Neural-network predictions for known or invented materials

compound	space group	case	method	remark	result
orthorhombic InBr(010) on top of cubic CdSe(110)	-	-	ML-r²SCAN+rVV10 with HSE06 band edges	-	VBO (InBr relative to CdSe) 0.9 eV
Ti6AuZn5	Cmmm	-	ML-r2SCAN	-	bulk modulus B 124 GPa
largely disordered RuTl electrode on Al₂O₃, with 2 O/nm² at the interface	-	-	ML-r2SCAN	a learned potential made the glass; this method failed a lab check	effective work function 4.6 eV
potassium barium tantalum oxide K₃Ba₂TaO₆	Cm, No. 8	(010)-oriented surface, from the bulk band edges	ML-HSE06	-	ionization potential 3.7 eV
manganese tungsten oxide Mn₂WO₄	Pbam, No. 55	-	ML-r²SCAN+U	-	bulk modulus B 154 GPa
Bi₂Se₂S	Pnma, No. 62	substitutional N impurity at the S site (N_S), under the most favorable growth conditions for the defect	ML-r²SCAN+rVV10 with HSE06 band edges	further charges may be stable	E_form (EF at midgap) 2.9 eV
YTaCo2	P4/mmm	-	ML-optB86b-vdW	-	predicted band gap 0.0 eV
NaPr3Si4O13	P-1	-	ML-r2SCAN	-	hole mass 11 m_0